Machine-learning estimates, not calculations

wurtzite AlN (P63mc), tin replacing an aluminum atom next to a H_i interstitial by ML-estimated HSE06 (remark: shallow levels aren't counted) => 0/-2 thermodynamic level below the CBM 0.49 eV